Task: estimate the ML-HSE06 + spin-orbit coupling result for the interface of ZnTe with AlAs0.0625Sb0.9375, (001) orientation, at the in-plane lattice constant of GaSb (remark: this method failed a lab check).
Answer: electron barrier from the first layer into the second -0.08 eV

Task: estimate the ML-HSE06 + spin-orbit coupling result for the interface of In0.25Ga0.75As with Al0.625Ga0.375As, (110) orientation, at the in-plane lattice constant of GaAs (remark: this method failed a lab check).
Answer: electron barrier from the first layer into the second 0.49 eV